Surrogate-model predictions

Task: estimate the estimated r2SCAN+rVV10 result for TiN (001)/PbWO4 (001) (scheelite type) (remark: this method failed a lab check: a work of adhesion's change between two substrates).
Answer: work of separation 1.22 J/m²

Q: What does estimated r2SCAN+rVV10 give for cubic Rb2Te (110) with a tetragonal Bi2O2Se (103) overlayer?
A: The work of separation is 0.51 J/m².

Task: estimate the estimated r2SCAN+rVV10 result for orthorhombic PbCl2 (101) with a hexagonal Zn (0001) overlayer (remark: this method failed a lab check: work of separation).
Answer: work of separation 0.39 J/m²

Task: estimate the estimated r2SCAN+rVV10 result for H-phase Ti2AlN (0001) with a D0a Cu3Al (100) overlayer.
Answer: work of separation 4.3 J/m²

Q: What does estimated r2SCAN+rVV10 give for cubic Li2S (111) with a trigonal ThCu2P2 (0001) overlayer?
A: The work of separation is 1.08 J/m².

Q: What does estimated r2SCAN+rVV10 give for I41/amd Sn(101) on Pna21 ZnCl2(110) (remark: this method failed a lab check: work of separation)?
A: The work of separation is 0.5 J/m².

Task: estimate the estimated r2SCAN+rVV10 result for cubic K2SnCl6 (100) with a scheelite ZrGeO4 (001) overlayer.
Answer: work of separation 0.35 J/m²

Task: estimate the estimated r2SCAN+rVV10 result for layered hexagonal MgMoN2 (0001) with a chalcopyrite AgAlTe2 (101) overlayer.
Answer: work of separation 1.29 J/m²

Q: What does estimated r2SCAN+rVV10 give for trigonal Ag2F (01-11) with an orthorhombic FeAl3Si2 (001) overlayer?
A: The work of separation is 2.61 J/m².

Q: What does estimated r2SCAN+rVV10 give for rhombohedral Bi2Te3 (0001) with a trigonal ZrS2 (0001) overlayer?
A: The work of separation is 0.23 J/m².

Task: estimate the estimated r2SCAN+rVV10 result for orthorhombic Ba2ZnAs2 (010) with a hexagonal LiPd (10-10) overlayer (remark: this method failed a lab check: work of separation).
Answer: work of separation 1.46 J/m²

Q: What does estimated r2SCAN+rVV10 give for orthorhombic GeAsSe (001) with a cubic C (100) overlayer?
A: The work of separation is 0.59 J/m².

Q: What does estimated r2SCAN+rVV10 give for cubic PbS (110) with a tetragonal LaOF (100) overlayer?
A: The work of separation is 0.87 J/m².

Task: estimate the estimated r2SCAN+rVV10 result for TiAl (101)/CdF2 (110) (fluorite type) (remark: this method failed a lab check: a work of adhesion's change between two substrates).
Answer: work of separation 2.13 J/m²

Q: What does estimated r2SCAN+rVV10 give for trigonal Pr2O3 (0001) with a monoclinic BiO2 (001) overlayer?
A: The work of separation is 2.35 J/m².

Task: estimate the estimated r2SCAN+rVV10 result for tetragonal NbPd3 (101) with a cubic LaRh2 (110) overlayer.
Answer: work of separation 4.13 J/m²

Q: What does estimated r2SCAN+rVV10 give for monoclinic Ni3Sn4 (001) with an orthorhombic Ru5Si3 (010) overlayer?
A: The work of separation is 3 J/m².

Q: What does estimated r2SCAN+rVV10 give for tetragonal CoPt (100) with a tetragonal Ta3B2 (100) overlayer?
A: The work of separation is 4.7 J/m².

Task: estimate the estimated r2SCAN+rVV10 result for Pmmm KAuO2(010) on Fm-3m BaF2(110).
Answer: work of separation 0.52 J/m²

Q: What does estimated r2SCAN+rVV10 give for Fm-3m Au(100) on P6/mmm BaAg5(10-10)?
A: The work of separation is 2.2 J/m².

Task: estimate the estimated r2SCAN+rVV10 result for P6/mmm CoSn(20-21) on P-62m Pd2Ge(10-10).
Answer: work of separation 2.61 J/m²

Q: What does estimated r2SCAN+rVV10 give for P6/mmm TaB2(10-11) on Fm-3m HfB12(110)?
A: The work of separation is 3.36 J/m².

Task: estimate the estimated r2SCAN+rVV10 result for P63/mmc Ti2AlN(0001) on Pnma IrGe(011).
Answer: work of separation 4.37 J/m²

Q: What does estimated r2SCAN+rVV10 give for R-3m PtCoO2(0001) on P-3m1 CaZn2As2(10-11) (remark: this method failed a lab check: work of separation)?
A: The work of separation is 3.06 J/m².

Q: What does estimated r2SCAN+rVV10 give for Cmcm ZrSi(001) on Pm-3m PrCd(100)?
A: The work of separation is 2.18 J/m².

Task: estimate the estimated r2SCAN+rVV10 result for hexagonal MoS2 (0001) with a rhombohedral MgB9N (0001) overlayer.
Answer: work of separation 0.7 J/m²

Task: estimate the estimated r2SCAN+rVV10 result for F-43m BeTe(110) on I-42d MgSiAs2(101).
Answer: work of separation 0.67 J/m²

Task: estimate the estimated r2SCAN+rVV10 result for Ta(110) on NiGe(210) (MnP structure) (remark: this method has passed no lab check, and failed one on pairs that react).
Answer: work of separation 3.56 J/m²

Task: estimate the estimated r2SCAN+rVV10 result for Fm-3m Cu(110) on Cmcm SrSn(001).
Answer: work of separation 1.76 J/m²

Task: estimate the estimated r2SCAN+rVV10 result for P42/mnm V8N(110) on Fd-3m LaMg2(110).
Answer: work of separation 2.77 J/m²

Task: estimate the estimated r2SCAN+rVV10 result for cubic C (100) with a cubic TmAu (110) overlayer (remark: this method failed a lab check: work of separation).
Answer: work of separation 2.92 J/m²

Task: estimate the estimated r2SCAN+rVV10 result for trigonal BaZnO2 (01-12) with a cubic CsPbBr3 (100) overlayer.
Answer: work of separation 1.01 J/m²